These calculated values have been blurred a little, so none is exact.

Estimated pairing energy (neutral pair from neutral constituents, energy cost of separating the pair) for F substituting for O adjacent to the Sr vacancy in tetragonal SrTiO3 (I4/mcm) (remark: sensitive to the host's soft mode; the perfect host can distort, which the reference lacks; the host may rearrange around v_Sr(0)) (approximate HSE06): about 2.5 eV.
With exchange and correlation described by approximate HSE06, the pairing energy (neutral pair from neutral constituents, energy cost of separating the pair) for interstitial N adjacent to interstitial N in monoclinic HfO2 (P21/c) (remark: N_i can rearrange into a lower defect) is 3.30 eV.
Property: pairing energy (neutral pair from neutral constituents, energy cost of separating the pair); system: P substituting for Te adjacent to interstitial H in zinc-blende CdTe; approximate HSE06 value: about 2.8 eV.
The approximate HSE06 value of the pairing energy (neutral pair from neutral constituents, energy cost of separating the pair) for Cl on Te's site next to interstitial H in zinc-blende CdTe (F-43m) is 1.53 eV.
In approximate HSE06, the pairing energy (neutral pair from neutral constituents, energy cost of separating the pair) associated with S substituting for O adjacent to Sn substituting for Hf in monoclinic HfO2 (P21/c) (remark: a level of S_O–Sn_Hf may be missing) is about 0.8 eV.
For the pairing energy (neutral pair from neutral constituents, energy cost of separating the pair) for F substituting for O adjacent to the O vacancy in orthorhombic Si2N2O (Cmc21) (remark: the host may rearrange around F_O(0)), the approximate HSE06 value is about -0.3 eV.
In the case of Si on C's site next to interstitial O in 4H-SiC (P63mc), the pairing energy (neutral pair from neutral constituents, energy cost of separating the pair) from approximate HSE06 is about 0.83 eV.
In approximate HSE06, the pairing energy (neutral pair from neutral constituents, energy cost of separating the pair) associated with S substituting for N adjacent to Y substituting for Al in 2H-AlN is about 0.15 eV.
